# Machine-learning estimates (not first-principles results)

When CuW4O5 (P42/m) is calculated with ML-r²SCAN, the cohesive energy is 6.36 eV/atom. We ran ML-r2SCAN+rVV10 on cobalt tetraborate (Iba2, No. 45) and found that its cohesive energy is 6.56 eV/atom. When Sr2Ir4Ge3Sb (Pnn2, No. 34) is calculated with ML-r²SCAN, the cohesive energy is 5.25 eV/atom. We ran ML-r²SCAN on K3Na2NpO6 (P1, No. 1) and found that its cohesive energy is 4.37 eV/atom.